Surrogate-model predictions for real and hypothetical materials:

| crystal | functional | remark | E_form [eV per atom] |
|---|---|---|---|
| melt-quenched amorphous Si₀.₄₂Sn₀.₃Ta₀.₂₈OxNy (N/(N+O) = 0.25) | ML-r2SCAN | a learned potential made the glass | -2.17 |
| melt-quenched amorphous SiO₂-Y₂O₃ (26.6 mol% Y₂O₃, balance SiO₂) | ML-r2SCAN | a learned potential made the glass | -3.29 |
| amorphous Sb53Sr47 oxynitride with 35% N | ML-r2SCAN | a learned potential made the glass | -1.74 |
| amorphous Y53Si47 oxide | ML-r2SCAN | a learned potential made the glass | -3.40 |
| melt-quenched amorphous Se₇₂Si₂₀Te₈ | ML-r2SCAN+D3 | a learned potential made the glass | -0.21 |
| melt-quenched amorphous As₅₆Se₃₂Si₁₂ | ML-r2SCAN+D3 | a learned potential made the glass | -0.05 |
| melt-quenched amorphous SrO-doped SiO₂ (18 mol% SrO) | ML-r2SCAN | a learned potential made the glass | -2.99 |
| melt-quenched amorphous Ta₂O₅-Al₂O₃-GeO₂ (33.6 mol% Al₂O₃ and 27.6 mol% GeO₂, balance Ta₂O₅) | ML-r2SCAN | a learned potential made the glass | -2.87 |
| melt-quenched amorphous TiO₂/MgO-doped SiO₂ (9 mol% TiO₂ and 6 mol% MgO) | ML-r2SCAN | a learned potential made the glass | -2.93 |
| melt-quenched amorphous Si₀.₉₃Zr₀.₀₇O₂ | ML-r2SCAN | a learned potential made the glass | -2.95 |
| melt-quenched amorphous Te₇₉Ge₁₅Sb₆ | ML-r2SCAN+D3 | a learned potential made the glass | 0.08 |
| melt-quenched amorphous S₄₄Si₂₃Te₂₂Ge₁₁ | ML-r2SCAN+D3 | a learned potential made the glass | -0.37 |